ML-r2SCAN+rVV10 with HSE06 band edges predicts that Ba2ZrO4(001) (I4/mmm) with a NiAl(111) (Pm-3m) overlayer (remark: this method failed a lab check) has an electron barrier of 0.71 eV. ML-r2SCAN+rVV10 predicts that CaMg2I6 [P-31m, no. 162] has a shear modulus of 9.8 GPa. ML-r2SCAN meta-GGA gives MgCu3C2 (001) [C2/m, no. 12] a work function of 3.43 eV. ML-r2SCAN with HSE06's shift predicts that a-Zr33Al3.1Na3.1O37.7N23.1 (remark: a learned potential made the glass; this method failed a lab check) has a predicted Tauc gap of 3.27 eV. ML-r2SCAN meta-GGA predicts that LiS [P63mc] has an energy of formation of -1.06 eV/atom. ML-HSE06 + spin-orbit coupling predicts that In0.0625Al0.6875Ga0.25As0.1875Sb0.8125/AlAs0.25Sb0.75 on GaSb(001) (remark: this method failed a lab check) has an electron barrier from the first layer into the second of -0.12 eV. ML-HSE06 + spin-orbit coupling gives the Al0.375Ga0.625As0.625P0.375–GaAs heterointerface, (110) orientation, at the in-plane lattice constant of GaAs (remark: this method failed a lab check) an electron barrier from the first layer into the second of -0.30 eV. ML-r2SCAN meta-GGA predicts that Y8Ni2Pd3Pt3 [Pm] has a shear modulus of 29.9 GPa. ML-r2SCAN+rVV10 with HSE06 band edges predicts that Fm-3m Ir2P(110) on Fm-3m HfO2(111) (remark: this method failed a lab check) has an electron barrier of 2.38 eV. ML-r2SCAN+rVV10 gives the O3SI7 bilayer (remark: this method failed a lab check) a work of separation of 0.239 J/m². ML-HSE06 hybrid DFT predicts that CuZn2GaS4 [P1, no. 1] has a predicted band gap of 2.67 eV. ML-r2SCAN with HSE06 band edges predicts that the RhTe2/diamond(100) contact (remark: this method failed a lab check) has an electron barrier of 4.16 eV. ML-r2SCAN meta-GGA predicts that H8Pb2Br3N2Cl3 [P-1, no. 2] has an energy of formation of -0.80 eV/atom. ML-r2SCAN+U+rVV10 predicts that CsWH2Cl8 [P-1, no. 2] has an energy of formation of -1.11 eV/atom. ML-r2SCAN+rVV10 with HSE06 band edges gives 1L-HfS2 contacted by Mo(100) (remark: this method failed a lab check) an electron barrier of 0.44 eV. ML-HSE06 + spin-orbit coupling predicts that the In0.125Al0.6875Ga0.1875N–Al0.5625Ga0.4375N heterointerface, (10−10) orientation, at the in-plane lattice constant of In0.125Ga0.875N (remark: this method failed a lab check) has a hole barrier from the first layer into the second of -0.02 eV. ML-r2SCAN+U gives SrZnCoF7 [Pm, no. 6] a hole mass of 14.2 m_e. ML-r2SCAN meta-GGA predicts that ZrFeSi (001) [Pnma, no. 62] has a surface energy of 2.50 J/m2. ML-r2SCAN+rVV10 with HSE06 band edges predicts that Hf(0001) on SrO(110) (rock salt structure) has an electron barrier of 0.54 eV. ML-r2SCAN+rVV10 with HSE06 band edges predicts that monolayer MoS2 on Pd(111) (remark: this method failed a lab check) has an electron barrier of 0.93 eV. ML-r2SCAN meta-GGA gives C4N5S3 [P-1, no. 2] (remark: without LO-TO splitting) a top optical phonon of 1910 cm-1. ML-HSE06 hybrid DFT predicts that Si vacancy in Sr3Si2O7 [I4/mmm] (remark: further charges may be stable) has a transition level above valence band (+1/0) of 0.73 eV. ML-r2SCAN+rVV10 gives TaC(100) (Fm-3m) on top of La2O2S(01-11) (P-3m1) (remark: this method failed a lab check) a work of separation of 1.01 J/m². ML-r2SCAN meta-GGA gives Ba2(NH2)F3 (100) [C2, no. 5] a surface energy of 0.34 J/m2.